None of the values below was calculated or measured; each is a machine-learned estimate of what the named method would yield. Some random noise has been added.

For reference, the ML-HSE06 pair binding energy for a complex of one Ag atom in place of a host Ti atom and a single O vacancy at nearest-neighbour separation in TiO2 (P42/mnm) (remark: all defects neutral) is about 4.7 eV.
The predicted segregation energy (final minus initial energy as the dopant leaves the semiconductor interior for the best interface site) for Ga substituting for Si at the boundary between Si(001) and a film of Sc3Si5 (AlB2 type with ordered vacancies) (remark: an idealized interface), using ML-r2SCAN, is -0.93 eV.
The ML-r2SCAN prediction for the work of separation after relaxation of TiN(001) in contact with Hf-ended aluminium diboride-type HfB2(0001) across an interface containing Mg impurities at 8.8e14 cm⁻² (remark: not checked against measurements) is 1.3 J/m².
Using ML-r2SCAN, we find that the segregation energy (negative when the best interface site is more stable than a site inside the semiconductor) for an interstitial C atom located at the Ge(111)/Zr5Ge3 boundary (remark: an idealized interface) is -6.9 eV.
For the complex binding energy (sum of the two neutral formation energies minus that of the neutral pair) for the 1NN complex of Si substituting for O with the Zn_i defect in tetragonal SrTiO3, the ML-HSE06 value is 2.0 eV.
The ML-HSE06 data give the pairwise binding energy for the nearest-neighbour pair of F occupying one Si site and Se at a site normally held by Ge in SiGe, ordered as zinc blende (the real alloy is random) (remark: all defects neutral) as about 2.1 eV.
Applied to W at an interstitial site directly beside the Ge-on-Cu substitution in cuprite Cu2O, ML-HSE06 gives the neutral-pair binding energy (positive when the pair is more stable than its separate neutral parts) as 1.8 eV.
In ML-r2SCAN, the segregation energy (final minus initial energy as the dopant leaves the semiconductor interior for the best interface site) associated with N at a site normally held by Ge in the interfacial region of amorphous Sc0.9Si0.1O1.55/Ge(001) (remark: an idealized interface; a learned potential made the glass) is about -0.99 eV.
Modelling the Sn(100)-on-HfO2(001) (baddeleyite structure) interface carrying B at a dose of 3.8e14 cm^-2 (remark: not checked against measurements) with ML-r2SCAN, one finds that the relaxed work of separation (impurity left on the energetically preferred surface) is 0.6 J/m2.
Property: work of separation (relaxed, with the impurity staying on whichever surface gives the lower energy); system: Li(110) on rock salt-type HfC(110) with O impurities at 1.2e15 cm⁻² where the two meet (remark: this method has passed no lab check, and failed one on pairs that react); ML-r2SCAN+rVV10 value: about 2.0 J/m².
